Approximate values from a learned model for real and hypothetical materials:

[ML-r2SCAN] AgMg5Pt4 (space group P4/mmm): mean interband ε2 from 800 to 2500 nm = 30
[ML-r2SCAN] FeGe4Ni3 (space group Pm): mean interband ε2 from 800 to 2500 nm = 31
[ML-r2SCAN] Al9Rh2Y (space group I4_1/amd): mean interband ε2 from 800 to 2500 nm = 53
[ML-r2SCAN] BaCo2Sr (space group P6_222): mean interband ε2 from 800 to 2500 nm = 22
[ML-r²SCAN+rVV10] Ca11Bi9Pd6Pt (space group Cmcm): mean interband ε2 from 800 to 2500 nm = 19
[ML-r2SCAN] Sc6Zn6PtRh4Au (space group P-62m): mean interband ε2 from 800 to 2500 nm = 49
[ML-r2SCAN] Au2Fe7Si5V2Zr12 (space group R3): mean interband ε2 from 800 to 2500 nm = 42
[ML-r2SCAN] C3Sc8Se6Sn3Y4 (space group C2/m): mean interband ε2 from 800 to 2500 nm = 13
[ML-r2SCAN] Fe4Ir8Mn10Nb5Ta3 (space group Pm): mean interband ε2 from 800 to 2500 nm = 46
[ML-r2SCAN] H3Ni3RhSn2W4 (space group Amm2): mean interband ε2 from 800 to 2500 nm = 38
[ML-r2SCAN] Au4O4PbSc8Sr3 (space group Pmm2): mean interband ε2 from 800 to 2500 nm = 20
[ML-r2SCAN] BaCu2InS4 (space group I-42m): mean interband ε2 from 800 to 2500 nm = 2
[ML-r2SCAN] CrMnRhGa (space group Amm2): mean interband ε2 from 800 to 2500 nm = 24
[ML-r2SCAN] AsNiTaV (space group P2_1/m): mean interband ε2 from 800 to 2500 nm = 38
[ML-r²SCAN+rVV10] InMn2PSb (space group P2_1/m): mean interband ε2 from 800 to 2500 nm = 31
[ML-r2SCAN] BiGa5Mg5 (space group P-6m2): mean interband ε2 from 800 to 2500 nm = 69